Machine-learning estimates, not calculations

[surrogate r²SCAN+rVV10] Ta6S(10-1) (C2/c) covered by Nb3Sn(110) (Pm-3n): work of interfacial separation = 4.6 J/m^2
[surrogate r²SCAN+rVV10] Rh(110) (Fm-3m) covered by TiAl3(001) (I4/mmm): work of interfacial separation = 5.2 J/m^2
[surrogate r²SCAN+rVV10] P6222 NbSi2(10-11) on P-6m2 TaN(10-10): work of interfacial separation = 2.2 J/m^2
[surrogate r²SCAN+rVV10] P-3m1 SiTe2(10-10) on P63/mmc Pt2Si3(0001): work of interfacial separation = 1.6 J/m^2
[surrogate r²SCAN+rVV10] F-43m InAs(110) on R-3m KDyS2(10-14): work of interfacial separation = 0.5 J/m^2
[surrogate r²SCAN+rVV10] Rh(001)/aluminium diboride-structured MgB2(10−11) interface (remark: this method has passed no lab check, and failed one on pairs that react): work of separation (WoS) = 4.5 J/m^2
[surrogate r²SCAN+rVV10] I4/mmm Pt2Si(101) on P43212 ZnP2(001) (remark: this method failed a lab check: work of separation): work of interfacial separation = 1.5 J/m^2
[surrogate r²SCAN+rVV10] Zr(0001) on Li3PO4(010) (lithiophosphate structure) (remark: this method failed a lab check: a work of adhesion's change between two substrates): work of separation (WoS) = 1 J/m^2
[surrogate r²SCAN+rVV10] K(110) on SrO(001) (rock salt structure) (remark: this method failed a lab check: a work of adhesion's change between two substrates): work of separation (WoS) = 0.3 J/m^2
[surrogate r²SCAN+rVV10] CaMg2N2(10-11) (P-3m1) covered by Ni3Si(110) (Pm-3m) (remark: this method failed a lab check: work of separation): work of interfacial separation = 2.4 J/m^2
[surrogate r²SCAN+rVV10] Cu(110) (Fm-3m) covered by TmAu(110) (Pm-3m): work of interfacial separation = 3 J/m^2
[surrogate r²SCAN+rVV10] RbLaO2(0001) (R-3m) covered by TiRu(110) (Pm-3m) (remark: this method failed a lab check: work of separation): work of interfacial separation = 0.5 J/m^2